# ML estimates for real and hypothetical materials (not first-principles results)

Calculations on CsK2Nd3Te6 in Cm (at 300 K) with ML-r2SCAN+rVV10 yield a four-phonon percentage of the total scattering rate of heat-carrying phonons of 8.6.

Calculations on SrBaCdP$_2$ in Cmc2$_1$ (300 K) with ML-r2SCAN+rVV10 yield a four-phonon percentage of the total scattering rate of heat-carrying phonons of 5.9.

Calculations on Fe(SO$_4$)F in C2/c (300 K) with ML-r2SCAN+U yield a four-phonon percentage of the total scattering rate of heat-carrying phonons of 22.3.

With ML-r2SCAN meta-GGA, we obtain for Sr$_2$SnS$_4$ in Pnma (300 K) a four-phonon percentage of the total scattering rate of heat-carrying phonons of 8.2.